crystal & method & remark & estimated Tauc band gap [eV] \\
\hline
amorphous HfO₂-Ta₂O₅-Al₂O₃ (molar ratio 82.4:15.9:1.8) & ML-r²SCAN with HSE06's shift & a learned potential made the glass; this method failed a lab check & 4.96 \\
amorphous Y70K25Ag5 oxide & ML-r²SCAN with HSE06's shift & a learned potential made the glass; this method failed a lab check & 4.21 \\
amorphous SiO₂-TiO₂-CaO (molar ratio 66:20:14) & ML-r²SCAN with HSE06's shift & a learned potential made the glass; this method failed a lab check & 4.70 \\
amorphous HfO₂-Ta₂O₅-ZrO₂ (molar ratio 78.9:11.1:10) & ML-r²SCAN with HSE06's shift & a learned potential made the glass; this method failed a lab check & 4.98 \\
amorphous Si₀.₆₆Ca₀.₂₁Mg₀.₁₃O₁.₂₃N₀.₂₉ & ML-r²SCAN with HSE06's shift & a learned potential made the glass; this method failed a lab check & 5.68 \\
amorphous As₅₂Zr₄₈ & ML-r²SCAN with HSE06's shift & a learned potential made the glass; this method failed a lab check & 2.49 \\
amorphous Te₅₄Se₃₆Ge₈S₂ & ML-r²SCAN with HSE06's shift & a learned potential made the glass; this method failed a lab check & 0.74 \\
amorphous La₂O₃-SiO₂-Al₂O₃-ZrO₂ (molar ratio 38.9:41.2:13.7:6.1) & ML-r²SCAN with HSE06's shift & a learned potential made the glass; this method failed a lab check & 5.87 \\
amorphous S₅₀W₄₁Si₉ & ML-r²SCAN with HSE06's shift & a learned potential made the glass; this method failed a lab check & 2.30 \\
amorphous Se₂₈S₂₇Si₂₆K₁₉ & ML-r²SCAN with HSE06's shift & a learned potential made the glass; this method failed a lab check & 3.11 \\
amorphous Si₀.₅₇B₀.₄₃O₀.₅₅N₀.₈₂ & ML-r²SCAN with HSE06's shift & a learned potential made the glass; this method failed a lab check & 4.77 \\
amorphous ZrO₂-GeO₂-Y₂O₃ (molar ratio 56.7:36.4:7) & ML-r²SCAN with HSE06's shift & a learned potential made the glass; this method failed a lab check & 5.20 \\